Values estimated by a neural network for possibly hypothetical materials (not first-principles results):

We ran ML-r²SCAN on amorphous Mo₅₇Sr₃₁Y₁₂ (remark: a learned potential made the glass) and found that its formation energy is 0.36 eV per atom.
We ran ML-r²SCAN+rVV10 on amorphous C₄₅Zr₃₅N₂₀ (mass density 2.965 g cm⁻³) (remark: a learned potential made the glass) and found that its formation energy is -0.46 eV per atom.
We ran ML-r²SCAN on amorphous Ni₅₉Ta₂₅Si₁₆ (remark: a learned potential made the glass) and found that its formation energy is -0.29 eV per atom.
We ran ML-r²SCAN on amorphous B₄₃Co₄₀Al₁₇ (remark: a learned potential made the glass) and found that its formation energy is -0.12 eV per atom.